Approximate values from a learned model for materials that may not exist.

Crystal & Method & Remark & Electron injection barrier [eV] \\
\hline
CuS2/SiGe(001) & ML-r2SCAN with HSE06 band edges & this method failed a lab check & 0.40 \\
Ni3Ge/ZnTe(001) & ML-r2SCAN with HSE06 band edges & this method failed a lab check & 1.30 \\